Machine-learning estimates for known or invented materials (not first-principles results)

Al2(Si2O5)(SiO3)2 (space group Pc) | ML-r2SCAN+SOC | VB spin splitting: 0.03 meV
Al1 O8 Tl1 V2 (space group P-3m1, No. 164) | ML-r2SCAN+SOC | VB spin splitting: 0.00 meV
Cu4BrCl3 (space group Cmm2) | ML-r2SCAN+SOC | VB spin splitting: 1.20 meV
Cr2 O8 Pb1 Rb2 (space group R-3m, No. 166) | ML-r2SCAN+SOC | VB spin splitting: 0.00 meV